Surrogate-model predictions

Crystal  Method  Remark  Work of separation [J/m2]
hexagonal Ru2B3(10-10)/bcc W(110) interface  estimated r2SCAN+rVV10  -  5.4
fcc Pt(100)/orthorhombic CsPbBr3(010) interface  estimated r2SCAN+rVV10  this method failed a lab check: work of separation  1.15
trigonal CaMg2As2(0001)/trigonal BaMg2Sb2(0001) interface  estimated r2SCAN+rVV10  -  0.87
Si3N4(0001) (α-silicon nitride type) covered by Ce(001)  estimated r2SCAN+rVV10  this method failed its lab check  2.99
cubic HfC(100)/monoclinic MoO2(010) interface  estimated r2SCAN+rVV10  -  1.26
hexagonal GaN(10-10)/α-CdP2(100) interface  estimated r2SCAN+rVV10  -  1.34
bcc Cr(110)/orthorhombic LaYO3(100) interface  estimated r2SCAN+rVV10  this method failed a lab check: work of separation  1.99
cubic CdS(100)/orthorhombic Ba2PdF6(100) interface  estimated r2SCAN+rVV10  -  0.72
tetragonal TiAlN2(001) [rock salt (100)]/monoclinic Zn2V2O7(021) interface  estimated r2SCAN+rVV10  this method failed a lab check: work of separation  1.74
cubic TiRu(100)/cubic LuPd(110) interface  estimated r2SCAN+rVV10  -  3.72
hexagonal PtSn(10-10)/hexagonal BeO(10-10) interface  estimated r2SCAN+rVV10  this method failed a lab check: work of separation  0.48
CsCl-type YbIn(111)/δ-NbN(100) interface  estimated r2SCAN+rVV10  -  1.62
β′-TaRu(101)/cubic LaMg(110) interface  estimated r2SCAN+rVV10  -  2.81
Pm-3m Ti3AlN(110) on Fm-3m LiI(110)  estimated r2SCAN+rVV10  this method failed a lab check: work of separation  1.28
R3c BiFeO3(11-20) on P63/mmc WS2(0001)  estimated r2SCAN+rVV10  -  0.35
cuprite-structured Cu2O(111) covered by Co(0001)  estimated r2SCAN+rVV10  this method failed a lab check: a work of adhesion's change between two substrates  2.32
hexagonal CuScO2(11-20)/rhombohedral ZnSnO3(11-20) interface  estimated r2SCAN+rVV10  -  1.55
P4/mmm FePt(101) on R-3m Ge4As2Te7(0001)  estimated r2SCAN+rVV10  this method failed a lab check: work of separation  1.31
orthorhombic ZrSi(010)/rhombohedral BiAlO3(11-20) interface  estimated r2SCAN+rVV10  this method failed a lab check: work of separation  1.82
cubic La(100)/cubic Ir(111) interface  estimated r2SCAN+rVV10  -  4.32
hexagonal ZnO(0001)A/cubic BP(111)B interface  estimated r2SCAN+rVV10  -  3.75
C40 TaGe2(0001)/hexagonal Cd(0001) interface  estimated r2SCAN+rVV10  -  1.66
I4/mmm HfH2(112) on Fm-3m PrN(100)  estimated r2SCAN+rVV10  this method failed a lab check: work of separation  1.56
bcc K(110)/tetragonal CuAl2(110) interface  estimated r2SCAN+rVV10  -  1.13